# Surrogate-model predictions for possibly hypothetical materials (not calculations)

ML-DFT-r2SCAN gives Ba4ZnIr2O10 (barium zinc iridium oxide) in #36 a logarithmic derivative of the magnetic moment with respect to volume of 0.23.

ML-r2SCAN+U gives CaCr(CO3)2 in #148 a logarithmic derivative of the magnetic moment with respect to volume of 0.07.

ML-DFT-r2SCAN gives intermetallic MoZn5Al8 in #119 a logarithmic derivative of the magnetic moment with respect to volume of 4.23.

ML-r2SCAN+U predicts that CaHf6Ni4W2O23 in #1 has a logarithmic derivative of the magnetic moment with respect to volume of 0.03.

ML-r2SCAN+rVV10 predicts that Mg3Na3MnSe8 (magnesium sodium manganese selenide) in #191 has a logarithmic derivative of the magnetic moment with respect to volume of 0.34.

ML-DFT-r2SCAN gives Y2CuO4 (yttrium copper oxide) in #64 a logarithmic derivative of the magnetic moment with respect to volume of 0.20.

ML-r2SCAN+rVV10 predicts that Sc9Cu3SiSb3Te2 in #166 has a logarithmic derivative of the magnetic moment with respect to volume of 2.02.

ML-DFT-r2SCAN gives Ti3Te3Ir2 in #25 a logarithmic derivative of the magnetic moment with respect to volume of 3.35.